# Machine-learning estimates for materials that may not exist

We ran ML-r²SCAN on LuSc3Te6 (P-1) and found that its predicted energy band gap is 0.67 eV.
We ran ML-r²SCAN on BiPd6Sb (P4/mmm) and found that its predicted energy band gap is 0.00 eV.
When Co2MnO6H (Cm) is calculated with ML-r²SCAN, the predicted energy band gap is 0.13 eV.
We ran ML-r2SCAN+rVV10 on Sr8Sb5Br (I-4) and found that its predicted energy band gap is 1.40 eV.